These calculated values have been blurred a little, so none is exact

Compound; Case; Theory; Remark; Result
Hf0.5Zr0.5O2 in hafnia's polar orthorhombic form, with Hf and Zr in alternate (001) planes; substitutional N on the O site paired with the W_Hf substitutional defect at nearest-neighbour distance; approximate HSE06; a level of N_O–W_Hf may be missing; binding energy evaluated at mid-gap 1.38 eV
4H-SiC; complex of a H atom at an interstitial site and a H interstitial; approximate HSE06; -; transition level above valence band (0/-2) 2.68 eV
monoclinic HfO2; Mg occupying one Hf site paired with a single Cu interstitial at nearest-neighbour distance; approximate HSE06; -; distance of the 0/-1 level below the conduction band 2.33 eV
zircon-type ZrSiO4; La substituting for Zr and the La_Zr substitutional defect side by side; approximate HSE06; -; location of ε(0/-1) above the valence band edge 0.74 eV
diamond (C); single N atom replacing C adjacent to substitutional Sn on the C site; approximate HSE06; -; fixed-charge binding energy for N_C(+1) + Sn_C(0) → N_C–Sn_C(+1) 1.76 eV
wurtzite ZnO; nearest-neighbor pair of a Zn vacancy and Ga on the Zn site; approximate HSE06; -; binding energy at E_F = the valence band's top -0.03 eV
α-Al2O3; nearest-neighbour configuration of Ti on the Al sublattice and the Mg-on-Al substitution; approximate HSE06; -; energy of the -1/-2 transition below the conduction band bottom 1.01 eV
monoclinic Ga2O3; Ca substituting for Ga paired with Hf in place of one Ga atom; approximate HSE06; -; transition level above valence band (+1/0) -0.08 eV